Neural-network predictions for possibly hypothetical materials

With ML-r²SCAN+rVV10 with HSE06 band edges, we obtain for Fd-3m YIr2(100) on R-3m Sb2Te3(0001) (remark: this method failed a lab check) an electron barrier of 0.04 eV.

Calculations on PtNa (space group R-3m, no. 166) with ML-r²SCAN yield a shear modulus of 34.9 GPa.

Calculations on In4V2Ba3Se15 (space group P-1, no. 2) with ML-r²SCAN+rVV10 yield a mean linear thermal expansion at 300 K of 14.7 ppm/K.

With ML-r²SCAN, we obtain for Sn15ZnHf24 (space group Imm2, no. 44) a shear modulus of 67 GPa.

With ML-r²SCAN+U+rVV10, we obtain for CrAt2 (space group C2/m, no. 12) a shear modulus of 9.0 GPa.

With ML-r²SCAN, we obtain for W4Sc2Y3N13 (space group Fd-3m, no. 227) a static permittivity of 28.4.

Calculations on HfAs2O7 (space group P21, no. 4) with ML-r²SCAN (remark: without LO-TO splitting) yield a top optical phonon of 1034 cm-1.

With ML-r²SCAN, we obtain for the (001) surface of Ca2VInS4N8 (space group P-4) an ionization energy of 5.32 eV.

Calculations on the In0.25Ga0.75As0.3125Sb0.6875/Al0.75Ga0.25As0.0625Sb0.9375 heterojunction, coherently strained to (001)-oriented In0.875Ga0.125As with ML-HSE06 + spin-orbit coupling (remark: this method failed a lab check) yield a hole barrier from the first layer into the second of 0.21 eV.

Calculations on Al5Ag7Y (space group Imm2, no. 44) with ML-r²SCAN yield an estimated band gap of 0.00 eV.

Calculations on the (110) facet of V2PbO4Cl2 (space group Pnma, no. 62) (from the bulk band edges) with ML-HSE yield an ionization energy of 7.26 eV.

Calculations on a 3C-Ag(111)/monoclinic Al2Ge2O7(100) Schottky contact with ML-r²SCAN+rVV10 with HSE06 band edges (remark: this method failed a lab check) yield an electron barrier of 1.98 eV.

With ML-r²SCAN+rVV10 with HSE06 band edges, we obtain for a cubic YMg(110)/tetragonal ThOS(001) Schottky contact, fit 2 (remark: this method failed a lab check) an electron barrier of -0.42 eV.

With ML-r²SCAN, we obtain for Rh and Mg on each other's sites in Mg14TiRh22 (space group P-3m1) (charge: 0) an energy to exchange two nearby atoms of 0.79 eV.

Calculations on Ce8Re10Bi12O15 (space group Pbcn) with ML-r²SCAN+rVV10 yield an energy of formation of -1.68 eV/atom.

Calculations on K(110) on an Al2O3(0001) (corundum structure) substrate with ML-r²SCAN+rVV10 (remark: this method failed a lab check) yield a work of separation of 0.93 J/m².

With ML-r²SCAN+rVV10, we obtain for Pd3RhTi (space group P-3m1, no. 164) a shear modulus of 78 GPa.

With ML-r²SCAN, we obtain for TaTiPd14 (space group P4/mmm) an energy of formation of -0.35 eV/atom.

With ML-HSE06 + spin-orbit coupling, we obtain for the Al0.875Ga0.125As0.4375P0.5625/InGaP (In content 37.5%) heterojunction, coherently strained to (110)-oriented In0.3125Ga0.6875As (remark: this method failed a lab check) an electron barrier from the first layer into the second of -0.09 eV.

Calculations on Na2KICl2 (space group Cmcm, no. 63) with ML-G0W0 with spin-orbit coupling yield an estimated band gap of 6.53 eV.

With ML-r²SCAN, we obtain for a single La ↔ Ag site swap in Al5Ag7La (space group Imm2, no. 44) (charge: 0) an energy to exchange two nearby atoms of 1.98 eV.

With ML-r²SCAN+rVV10, we obtain for P63/mmc LaSeF(10-10) on P3221 SiO2(10-10) (remark: this method failed a lab check) a work of separation of 1.80 J/m².

With ML-r²SCAN+rVV10 with HSE06 band edges, we obtain for orthorhombic Pb3O4(110)/SiC(110) [F-43m], fit 2 a valence offset (film less substrate) of 0.03 eV.

With ML-r²SCAN, we obtain for Zn2Ca3As2Se2 (space group R-3m, no. 166) (remark: without LO-TO splitting) a top optical phonon of 256 cm-1.